# A fitted model's guesses (not simulated directly)

an ML model of a learned potential run on amorphous Ga8Te92 finished: specific mass = 5.73 g/cm^3